Estimates, from a fitted model

For each compound: ML-estimated band gap [eV]; ML-estimated Debye temperature [K]; ML-estimated heat conductivity [W/(m K)]
KPW2O9 (P2_12_12_1, orthorhombic) = 3.5 319 2.12
Li3Ti6Sc3Hg2S20 = 0.9 309 0.90
Cd2Ga0.97In0.03AgS4 = 2.2 231 1.58
ZnC2Se2N2 = 3.8 185 2.37
Ga3AgO5 = 3.3 426 5.8
Au2Bi2MnSe8Tl2 = 0.77 137 0.469
Ca0.78Zn0.22O = 5.2 564 5.1
Ba3K2C3O9F2 = 6.1 311 1.24
CsEuO4F (Pnma, orthorhombic) = 2.4 216 1.46
BaNaSbS4 = 2.6 200 0.96
AsMg5N5Sr2Zn2 = 1.9 492 3.21
SrCuSeO5 = 2.6 351 2.42
Al0.84Fe0.16C = 1.7 789 16.1
C2/m Pb2NaCu3H5 = 1.7 212 6.4
TlRhS2 = 0.62 218 2.41
I-4 Cu1.5Ag0.5ZnSnS4 = 1.5 286 2.03
Ag3SbO4 = 1.4 213 1.62
AgAlS0.1Se1.9 = 2.6 213 0.59
Al0.995Se0.995C0.0095B0.0005 = 2.4 243 11.1
Mo0.5Si0.5Se2 = 1.2 239 4.21
RbInSi2O6 (Pnma, orthorhombic) = 5.0 456 2.95
Ga0.72PIn0.28 = 2.2 393 18.2
GdP2BiO8 = 5.1 392 1.87
Tm3Pb5S5I9 = 2.0 134 0.472
Si0.9Ge0.1Te2 = 1.1 160 1.71
HfSe0.5S1.5 = 1.7 219 5.7
LiEu4C3Br0.6I2.4N6 = 2.3 224 2.18
Cs2BeSn3Se8 = 2.0 152 0.54
Cu3B7ClO13 = 3.5 755 10.2
CuCo(CO)4 = 2.9 298 5.4
LiCl0.31F0.69 = 10.2 567 4.15
InTaN2O = 2.1 420 5.8